Estimates from a network trained on simulations for known or invented materials.

With ML-DFT (r2SCAN), we obtain for Sc3TiSiPd5 (space group F-43m, No. 216) a plasmonic quality −ε1/ε2 at 633 nm of 0.3. Calculations on Y2Bi9TePbS (space group P-4m2, No. 115) with ML-r²SCAN+rVV10 yield a plasmonic quality −ε1/ε2 at 633 nm of 0.3. With ML-DFT (r2SCAN), we obtain for Cr8Re8Si2Ge2OsRu5 (space group P-6m2) a plasmonic quality −ε1/ε2 at 633 nm of 0.0. With ML-DFT (r2SCAN), we obtain for Rh5Pd4CrZn15O2 (space group C2/m, No. 12) a plasmonic quality −ε1/ε2 at 633 nm of 0.2. Calculations on the Ag-Ga-Al compound AgGa4Al (space group I4/mcm, No. 140) with ML-DFT (r2SCAN) yield a plasmonic quality −ε1/ε2 at 633 nm of 1.1. With ML-DFT (r2SCAN), we obtain for the La-Au-Ga compound LaAu8Ga3 (space group Immm, No. 71) a plasmonic quality −ε1/ε2 at 633 nm of 0.8. Calculations on CaSeGa2Si (space group Cmcm, No. 63) with ML-DFT (r2SCAN) yield a plasmonic quality −ε1/ε2 at 633 nm of 0.0. Calculations on Ir14Ni7Al3Y21Ca (space group P4/mmm, No. 123) with ML-DFT (r2SCAN) yield a plasmonic quality −ε1/ε2 at 633 nm of 0.4. With ML-DFT (r2SCAN), we obtain for the platinum silicide Pt4Si (space group I4/m, No. 87) a plasmonic quality −ε1/ε2 at 633 nm of 0.4. With ML-DFT (r2SCAN), we obtain for the scandium titanium carbide ScTi5C4 (space group C2/m, No. 12) a plasmonic quality −ε1/ε2 at 633 nm of 0.0. With ML-DFT (r2SCAN), we obtain for the Zr-In-Cu-Au compound Zr3InCu7Au14 (space group R3m, No. 160) a plasmonic quality −ε1/ε2 at 633 nm of 0.3. Calculations on the La-Sc-Zn compound La9Sc6Zn10 (space group P63/mcm, No. 193) with ML-DFT (r2SCAN) yield a plasmonic quality −ε1/ε2 at 633 nm of 0.4. With ML-DFT (r2SCAN), we obtain for the praseodymium yttrium zinc oxide Pr4YZn18O (space group Pmn21, No. 31) a plasmonic quality −ε1/ε2 at 633 nm of 0.1. Calculations on the Sc-Mn-Cu compound ScMnCu2 (space group Fm-3m, No. 225) with ML-DFT (r2SCAN) yield a plasmonic quality −ε1/ε2 at 633 nm of 0.5. With ML-DFT (r2SCAN), we obtain for the Sr-Pt-Sn compound SrPt2Sn2 (space group P21/m, No. 11) a plasmonic quality −ε1/ε2 at 633 nm of 0.7. Calculations on the Y-Ir-Zn compound Y2Ir3Zn (space group R-3m, No. 166) with ML-DFT (r2SCAN) yield a plasmonic quality −ε1/ε2 at 633 nm of 0.1.